Estimates, from a fitted model

# ML-estimated phonon thermal conductivity [W/(m K)]; ML-estimated formation enthalpy [eV/atom]
Al1 Te6 Tl9 | 0.302 -0.33
Ca₀.₉₂₁₂Eu₀.₀₅₈₈Fe₄Sb₁₂.₀₈ | 1.54 -0.19
As7 Be12 Y2 | 7.3 -0.44
Cu3SnP7 | 3.94 -0.16
Ni2 Sb2 Sn1 Ti1 | 2.54 -0.44
Zn₀.₀₆Mn₀.₉₄Ni₁.₇₅Sb | 2.68 -0.30
Se₀.₈Te₀.₂ | 1.46 -0.01
HfCoBi | 8.7 -0.44